Estimates for ideal, clean interfaces

| Compound | Functional | Remark | Interfacial work of separation [J/m²] |
|---|---|---|---|
| TbAs(100) on top of BaBr<sub>2</sub>(001) | ML-estimated r2SCAN+rVV10 | this method failed a lab check: work of separation | 0.5 |
| IrGe(001) on top of Y<sub>3</sub>Ge<sub>5</sub>(001) | ML-estimated r2SCAN+rVV10 | - | 2.4 |
| P4/mmm TiAl(001) on P42/mnm SnO2(110) | ML-estimated r2SCAN+rVV10 | this method failed a lab check: work of separation | 4 |
| TaN(10-11) [P-6m2] on top of La<sub>2</sub>O<sub>2</sub>S(0001) | ML-estimated r2SCAN+rVV10 | this method failed a lab check: work of separation | 2.1 |
| PrHg(111) on top of Ti(0001) | ML-estimated r2SCAN+rVV10 | - | 2.6 |
| α-W(100) on top of Cr<sub>3</sub>C<sub>2</sub>(101) | ML-estimated r2SCAN+rVV10 | - | 5.5 |
| P-6m2 NbN(10-11) on P63/mmc WSe2(0001) | ML-estimated r2SCAN+rVV10 | this method failed a lab check: work of separation | 1.5 |
| SrO<sub>2</sub>(001) on top of InF<sub>3</sub>(10-14) | ML-estimated r2SCAN+rVV10 | - | 0.8 |
| P63/mmc MoS2(0001) on R-3c Ga2O3(0001) | ML-estimated r2SCAN+rVV10 | - | 0.4 |
| Pm-3m TmAu(110) on Pm-3m YMg(100) | ML-estimated r2SCAN+rVV10 | - | 2.1 |
| Nb<sub>3</sub>S<sub>4</sub>(11-20) on top of Co<sub>2</sub>MnAl(110) | ML-estimated r2SCAN+rVV10 | - | 1.7 |
| Ni<sub>3</sub>Se<sub>2</sub>(10-11) on top of SrHfO<sub>3</sub>(010) | ML-estimated r2SCAN+rVV10 | this method failed a lab check: work of separation | 1 |
| Li<sub>2</sub>CeN<sub>2</sub>(0001) on top of LiCl(100) | ML-estimated r2SCAN+rVV10 | - | 0.3 |
| ScTe(10-10) on top of MgB<sub>2</sub>(10-11) | ML-estimated r2SCAN+rVV10 | - | 1 |
| CrB-type YSi(111) with a Zr(0001) overlayer | ML-estimated r2SCAN+rVV10 | this method has passed no lab check, and failed one on pairs that react | 2.7 |
| baryte-type BaSO<sub>4</sub>(100) with a Pt(001) overlayer | ML-estimated r2SCAN+rVV10 | this method failed a lab check: a work of adhesion's change between two substrates | 0.5 |
| LaOS(110) on top of Sr<sub>2</sub>NI(0001) | ML-estimated r2SCAN+rVV10 | - | 0.3 |
| ZrC(100) on top of cubic CdS(110) | ML-estimated r2SCAN+rVV10 | this method failed a lab check: work of separation | 0.8 |
| Ni<sub>3</sub>Se<sub>2</sub>(11-20) on top of Cu<sub>2</sub>O(110) | ML-estimated r2SCAN+rVV10 | this method failed a lab check: work of separation | 2.3 |
| Ni<sub>3</sub>Sn<sub>4</sub>(20-1) on top of Nb(111) | ML-estimated r2SCAN+rVV10 | - | 3.5 |
| Fe(110) on OsO2(101) (rutile structure) | ML-estimated r2SCAN+rVV10 | this method has passed no lab check, and failed one on pairs that react | 3.9 |
| FeNi<sub>3</sub>(100) on top of hexagonal NbN(10-10) | ML-estimated r2SCAN+rVV10 | - | 3.5 |
| Ta<sub>4</sub>N<sub>5</sub>(100) on top of Nb<sub>4</sub>O<sub>5</sub>(101) | ML-estimated r2SCAN+rVV10 | - | 3 |
| TiTc(110) on top of Pm(0001) | ML-estimated r2SCAN+rVV10 | - | 3.2 |